Properties predicted by machine learning for possibly hypothetical materials

crystal; symmetry; method; remark; top zone-centre optical mode [1/cm]
hexagonal C15H13FN2S; P63/m; ML-r2SCAN+rVV10; without LO-TO splitting; 3285
monoclinic Bi1 Na1 O8 W2; P2/c; ML-HSE06; without LO-TO splitting; 950
triclinic Cu4 Gd4 Lu4 O20 Ti1 Zr1; P-1; ML-r2SCAN+U; without LO-TO splitting; 719
rhombohedral In1 Li1 O2; R-3m; ML-r2SCAN; without LO-TO splitting; 540
PbFeNpO6; P-31c; ML-r2SCAN; without LO-TO splitting; 688
orthorhombic F20 Mg1 Mo3; F222; ML-r2SCAN+U; without LO-TO splitting; 829
ScGeSe3; R-3; ML-r2SCAN; without LO-TO splitting; 337
AgCd2AlO4; I-42m; ML-r2SCAN; without LO-TO splitting; 727
monoclinic Be2 Cr1 Cs1 S4 Te4; Cc; ML-r2SCAN+rVV10; without LO-TO splitting; 571
triclinic Fe1 Nb5 O14; P1; ML-r2SCANh; without LO-TO splitting; 949
hexagonal B4 Na1 Ta1; P6/mmm; ML-r2SCAN; without LO-TO splitting; 890
orthorhombic Ge11 S35 Se7 Si7 Th7; Pbam; ML-r2SCAN; without LO-TO splitting; 560
Dy(OH)2Cl; P21/m; ML-r2SCAN+rVV10; without LO-TO splitting; 3775
cubic As1 Ba1 Rb1; F-43m; ML-r2SCAN; without LO-TO splitting; 112
rhombohedral At3 Cs1 Ni1; R3m; ML-r2SCAN+U+rVV10; without LO-TO splitting; 168
rhombohedral As3 Bi1 La2 Sn1 Y3; R3m; ML-r2SCAN+rVV10; without LO-TO splitting; 199
triclinic F36 Tc1 Y11; P1; ML-r2SCAN; without LO-TO splitting; 576
tetragonal Ba1 Cu4 Pb1 Se8 Zn2; I-42m; ML-r2SCAN; without LO-TO splitting; 230
rhombohedral Ga3 O8 Sc4 Tl1; R-3m; ML-r2SCAN; without LO-TO splitting; 633
tetragonal Be1 Sb2 Sr2; I-42d; ML-r2SCAN+rVV10; without LO-TO splitting; 439
monoclinic Ag1 As2 Ca2 O8; C2/m; ML-r2SCAN; without LO-TO splitting; 877
triclinic K3 Na3 S8 Sb2; P-1; ML-r2SCAN+rVV10; without LO-TO splitting; 397
K3Sc(PO4)2; P21/m; ML-r2SCAN; without LO-TO splitting; 1150
trigonal Cu1 Lu1 Te2; P3m1; ML-r2SCAN; without LO-TO splitting; 167